Zn2SnSiAs4 in No. 82, lithium atom occupying a zinc lattice site (LiZn) | ML-r2SCAN with HSE06 band edges (remark: further charges may be stable) | transition level above valence band (0/-1) 0.0 eV
Mn2CdSiSe3S in No. 31, (010) facet | ML-r2SCAN+rVV10 | surface energy 0.4 J/m²
amorphous Si36W6Se58 | ML-r2SCAN with HSE06's shift (remark: a learned potential made the glass; this method failed a lab check) | estimated Tauc gap 2.2 eV
Hg0.4375Cd0.5625Te/Zn0.3125Cd0.6875Se0.125Te0.875 on CdTe(001) | ML-HSE06 with spin–orbit coupling (remark: this method failed a lab check) | electron barrier from the first layer into the second 0.5 eV
Li2Ni3Si3O10 in No. 19 | ML-r2SCAN+U | bulk modulus 120 GPa
amorphous W35Ca39B26 | ML-r²SCAN (remark: a learned potential made the glass) | density 6.0 g/cm³
amorphous Sb25As19P10Se46 | ML-r2SCAN+rVV10 (remark: a learned potential made the glass) | formation energy -0.1 eV/atom
Sr2Cd5Sb4Te9Se4 in No. 1 | ML-r²SCAN | electron effective mass 0.4 electron masses
Dy3CuGeSe7 in P63, Cu vacancy | ML-r2SCAN with HSE06 band edges (remark: further charges may be stable; 4f levels left out) | transition level above valence band (0/-1) 0.2 eV
Sr3Hf2VO9 in C2/m, (001) surface, from the bulk band edges | ML-r2SCAN+U | ionization energy 3.8 eV
a-Hf-B-Sc (10 at.% B and 5 at.% Sc, balance Hf) | ML-r²SCAN (remark: a learned potential made the glass; the modulus is about 15% above a fully relaxed glass's) | Young's modulus 93 GPa
SrCoIrO6 in No. 149 | ML-r2SCAN+U | formation energy -1.4 eV per atom
Lu2Sc2Hf3O12 in No. 2 | ML-r²SCAN | electron effective mass 2.5 electron masses
Hf4PSi7 in No. 24, silicon hopping between interstitial positions, path: the easiest | ML-r2SCAN on a learned potential's paths | migration barrier 0.4 eV
NaMg2BSe4 in No. 31 | ML-r²SCAN | static dielectric constant 7
amorphous Si77Mg23 oxynitride with 32% N | ML-r²SCAN (remark: a learned potential made the glass) | formation energy -2.2 eV/atom
Ho6SiBi2Rh3 in No. 12, (001) facet | ML-r2SCAN+rVV10 | surface energy 1.1 J/m²
Ba3(PO4)2 in No. 166, yttrium atom occupying a barium lattice site (YBa) | ML-HSE (remark: further charges may be stable) | transition level above valence band (0/-1) 6.1 eV
P-6m2 NbN(10-11) on a P63/mmc Mg(0001) substrate | ML-r2SCAN+rVV10 (remark: this method failed a lab check) | work of separation 2.3 J/m²
melt-quenched amorphous hafnium niobium oxide (Hf0.68Nb0.32O2.16) | ML-r²SCAN (remark: a learned potential made the glass) | static dielectric constant 20
GaAsSb (Sb content 12.5%)/MgSeTe (Te content 18.75%) heterojunction, strained to In0.5625Ga0.4375P (001) | ML-HSE06 with spin–orbit coupling (remark: this method failed a lab check) | hole barrier from the first layer into the second 1.3 eV
NaNpSe2 in No. 166 | ML-G0W0 with spin-orbit coupling | estimated band gap 1.3 eV
LaMnNiC2 in No. 119 | ML-r²SCAN | plasma frequency 3.6 eV
NaScSiO4 in No. 62 | ML-r2SCAN+rVV10, averaged at 300 K | mean hole mass 3.1 mₑ
TiSe2/ML PbI2 contact | ML-r2SCAN+rVV10 | unrelaxed work of separation 0.2 J/m²
Mn2Si3Ag4Te6 in No. 74, fluorine atom occupying a tellurium lattice site (FTe) | ML-r2SCAN+rVV10 with HSE06 band edges (remark: further charges may be stable) | transition level above valence band (+1/0) 0.7 eV
Na2Fe3PtI9 in C2/m | ML-r²SCAN | electronic permittivity by r2SCAN 5.0
Sr2SbRh4P3 in No. 115 | ML-r²SCAN | plasma frequency 3.8 eV
La2NiPd3Sn4 in No. 156 | ML-r²SCAN | bulk modulus 98 GPa
melt-quenched amorphous Al-In-O (cation ratio Al:In = 71:29) | ML-r²SCAN (remark: a learned potential made the glass) | static dielectric constant 11
Sb2O3(100) with a Sn(100) overlayer | ML-r2SCAN+rVV10 (remark: this method failed a lab check) | work of separation 0.2 J/m²
CoAs2Te2O10 in P-1 | ML-r2SCAN+U | hole mass 9 m_e